Estimates, from a fitted model

Columns: ML-estimated average atomic volume [Å³/atom]; ML-estimated Debye temperature Θ_D [kelvin]; ML-estimated highest phonon frequency [wavenumbers]; ML-estimated thermal conductivity [W/mK]
Br₃H₂IO₆ is 16.8 177 1781 1.1
B₂GeMo₅ is 12.7 484 554 22
GeH₂O₃Rb₃Sb is 22 195 2007 1.0
NdReSi₃ is 17.5 360 439 12
Cl₇ScSr₂ is 27 234 313 1.1
Cs₃EuO₈P₂ is 17.7 266 1067 2.1
Cs₂F₃Na is 22 213 251 0.76
Ba₂LaO₁₁Ta₃ is 14.5 371 873 1.5
La₂Mg₃O₆ is 12.6 508 638 4.0
B₂Rh₃Y is 13.0 524 588 26
Ce₀.₂₅Gd₀.₇₅Rh₃ is 16.8 251 249 18
FeGaNd₂O₆ is 11.7 475 681 4.2
K2Bi7H5S14 is 23 182 1209 0.76
Dy2H4Se3O12 is 12.6 308 1803 1.6
Ba₅Co₄Nd₈O₂₁ (I4/m) is 15.0 344 668 1.7
GdNaO₃Pd is 13.4 372 604 3.0
As₅BiCoO₁₇S₂ is 14.1 298 1085 1.6
H₈PtC₄Br₂O₂ is 12.2 201 3391 1.4
CoMnO₈Ti₄ is 11.1 562 696 2.5
Rh₂SnYb is 17.0 253 217 40
B₇H₁₁ is 9.7 308 3098 4.6
Ir₃N is 12.2 364 506 42
Cl₂Cu₃Na₆NiO₆ is 14.4 341 676 2.8
EuLaMg₄ is 30 236 231 9